Surrogate-model predictions

Within ML-estimated r²SCAN+rVV10, IrGe(101)/XeF3(10-1) (remark: this method failed a lab check: work of separation) is found to have a work of separation of 2.8 J/m². Pd2Si(11-21)/Mo5Si3(101) was studied in ML-estimated r²SCAN+rVV10, where its work of separation equals 3.82 J/m². R-3 ZnGeO3(0001) on F-43m CuI(111)B was studied in ML-estimated r²SCAN+rVV10, where its work of separation equals 0.44 J/m². Within ML-estimated r²SCAN+rVV10, I-42m Ag2BaGeS4(100) on I4/mmm Sr4As2O(110) is found to have a work of separation of 0.59 J/m². Within ML-estimated r²SCAN+rVV10, NbAs(001)/PdGe(111) is found to have a work of separation of 3.57 J/m². Within ML-estimated r²SCAN+rVV10, BaNb4O6(001)/hexagonal YSi2(11-20) is found to have a work of separation of 1.25 J/m². TiSi2(021) [Cmcm]/SrPd2(110) was studied in ML-estimated r²SCAN+rVV10, where its work of separation equals 3.16 J/m². PtAl(100)/LiCl(100) was studied in ML-estimated r²SCAN+rVV10 (remark: this method failed a lab check: work of separation), where its work of separation equals 0.56 J/m². MnAl(001)/MoP(0001) was studied in ML-estimated r²SCAN+rVV10, where its work of separation equals 4.75 J/m². Within ML-estimated r²SCAN+rVV10, LaScO3(100)/AlGaAs2(112) [zincblende (110)] is found to have a work of separation of 1.64 J/m². P4/mmm TiAl(101) on P-3m1 ZrS2(0001) was studied in ML-estimated r²SCAN+rVV10 (remark: this method failed a lab check: work of separation), where its work of separation equals 1.44 J/m². Mo2C(010)/MgPdF6(01-12) was studied in ML-estimated r²SCAN+rVV10 (remark: this method failed a lab check: work of separation), where its work of separation equals 4.73 J/m². Within ML-estimated r²SCAN+rVV10, Zr5Si3(10-10)/La2Zr2O7(110) (remark: this method failed a lab check: work of separation) is found to have a work of separation of 1.35 J/m². Ca2Pt3O8(0001)/Ba4Ta2O9(0001) was studied in ML-estimated r²SCAN+rVV10, where its work of separation equals 1.29 J/m². Within ML-estimated r²SCAN+rVV10, MoSi2(001)/InAs(100) (remark: this method failed a lab check: work of separation) is found to have a work of separation of 1.66 J/m². Within ML-estimated r²SCAN+rVV10, the Nb(110)/CaCO3(10−14) (calcite type) interface (remark: this method failed a lab check: a work of adhesion's change between two substrates) is found to have a work of separation of 0.95 J/m². Within ML-estimated r²SCAN+rVV10, Mo2N(001)/ZrRu(100) is found to have a work of separation of 4.07 J/m². Within ML-estimated r²SCAN+rVV10, Ca3V2O8(201)/Cu2HgGeS4(103) is found to have a work of separation of 0.77 J/m². RbF(100)/KZnF3(100) was studied in ML-estimated r²SCAN+rVV10, where its work of separation equals 1.35 J/m². LaSn3(100)/NiSb(0001) was studied in ML-estimated r²SCAN+rVV10, where its work of separation equals 2.68 J/m². Within ML-estimated r²SCAN+rVV10, Mo2C(010)/Au(110) is found to have a work of separation of 3.14 J/m². Within ML-estimated r²SCAN+rVV10, Mn2Au(001)/TaTe4(100) is found to have a work of separation of 1.75 J/m². VTc(111)/HoHg(100) was studied in ML-estimated r²SCAN+rVV10, where its work of separation equals 3.73 J/m². Within ML-estimated r²SCAN+rVV10, P21/c Co2Al9(001) on I41/amd NbBO4(110) (remark: this method failed a lab check: work of separation) is found to have a work of separation of 1.83 J/m².